Surrogate-model predictions

ML-estimated r2SCAN+rVV10 gives Mo(111) (Im-3m) on top of MoN(11-20) (P6_3mc) a work of separation (WoS) of 4.25 J m⁻². ML-estimated r2SCAN+rVV10 predicts that Os(0001) (P6_3/mmc) on top of Ni3Si(100) (Pm-3m) has a work of separation (WoS) of 5.78 J m⁻².